Values estimated by a neural network (not first-principles results):

With ML-r²SCAN with spin–orbit coupling, we obtain for Tl4Ge6Te3Se2S30 in C2/c a spin-splitting energy ΔE (CB) of 0 meV.
With ML-r²SCAN with spin–orbit coupling, we obtain for Ba2Ge2Se5 in #33 a spin-splitting energy ΔE (CB) of 0 meV.
Calculations on SrBaF4 in P4/mmm with ML-r²SCAN with spin–orbit coupling yield a spin-splitting energy ΔE (CB) of 0 meV.
With ML-r²SCAN with spin–orbit coupling, we obtain for the sodium indium titanium sulfide NaIn3TiS4 in #215 a spin-splitting energy ΔE (CB) of 5 meV.
With ML-r²SCAN with spin–orbit coupling, we obtain for the praseodymium titanium oxide Pr2Ti3O9 in #62 a spin-splitting energy ΔE (CB) of 0 meV.
With ML-r²SCAN with spin–orbit coupling, we obtain for the rubidium lithium magnesium chloride RbLiMg2Cl6 in #146 a spin-splitting energy ΔE (CB) of 0 meV.
With ML-r²SCAN with spin–orbit coupling, we obtain for Cs2SnIBr3 in I4mm a spin-splitting energy ΔE (CB) of 0 meV.
Calculations on NaBaAsS3 in #14 with ML-r²SCAN with spin–orbit coupling yield a spin-splitting energy ΔE (CB) of 0 meV.
Calculations on Ba3Sc2Si3O12 in #123 with ML-r²SCAN with spin–orbit coupling yield a spin-splitting energy ΔE (CB) of 0 meV.
With ML-r²SCAN with spin–orbit coupling, we obtain for the rubidium calcium niobium sulfide RbCaNbS4 in #11 a spin-splitting energy ΔE (CB) of 0 meV.
Calculations on B4H5C6BrO3 in #1 with ML-r²SCAN with spin–orbit coupling yield a spin-splitting energy ΔE (CB) of 0 meV.
Calculations on Cd4CuBi4O11 in C2/c with ML-r²SCAN with spin–orbit coupling yield a spin-splitting energy ΔE (CB) of 0 meV.
Calculations on the rubidium lithium fluoride Rb4LiF5 in #87 with ML-r²SCAN with spin–orbit coupling yield a spin-splitting energy ΔE (CB) of 0 meV.
With ML-r²SCAN with spin–orbit coupling, we obtain for Zn2(NO3)(OH)3 in #189 a spin-splitting energy ΔE (CB) of 0 meV.
With ML-r²SCAN with spin–orbit coupling, we obtain for P4O3S6 in P21/m a spin-splitting energy ΔE (CB) of 0 meV.
Calculations on Ba6HfSb3BrN2 in #4 with ML-r²SCAN with spin–orbit coupling yield a spin-splitting energy ΔE (CB) of 0 meV.